Machine-learning estimates, not calculations

Crystal & Symmetry & System & Method & Remark & Result \\
\hline
monoclinic HfO2 & P21/c & K on Hf's site next to interstitial Cu & estimated HSE & shallow levels aren't counted & transition level above valence band (-2/-4) 5.38 eV \\
sinoite (Si$_{2}$N$_{2}$O) & - & Al on the Si site complexed with As on the O site (Al$_\text{Si}$–As$_\text{O}$) & ML-HSE & shallow levels aren't counted & transition level above valence band (0/-1) 2.3 eV \\
wurtzite ZnO & P63mc & Cl on O's site next to interstitial Ni & estimated HSE & shallow levels aren't counted & transition level above valence band (+2/+1) 1.7 eV \\
alpha-Al2O3 & R-3c & La on Al's site next to Te on O's site & ML-HSE & shallow levels aren't counted & transition level above valence band (+1/0) 2.48 eV \\
4H-SiC & P6$_{3}$mc, No. 186 & Al on the Si site complexed with Pd on the C site (Al$_\text{Si}$–Pd$_\text{C}$) & ML-estimated HSE & shallow levels aren't counted & transition level above valence band (-1/-2) 2.58 eV \\
wurtzite GaN & - & Ca on the Ga site complexed with Sr on the Ga site (Ca$_\text{Ga}$–Sr$_\text{Ga}$) & ML-HSE & shallow levels aren't counted & transition level above valence band (0/-1) 0.71 eV \\
monoclinic ZrO$_{2}$ & - & Be at an interstitial site complexed with Cu at an interstitial site (Be$_\text{i}$–Cu$_\text{i}$) & estimated HSE & shallow levels aren't counted & transition level above valence band (+3/+1) 3.95 eV \\
diamond cubic Si & - & N at an interstitial site complexed with vanadium at an interstitial site & ML-estimated HSE & shallow levels aren't counted & transition level above valence band (+1/0) 0.7 eV \\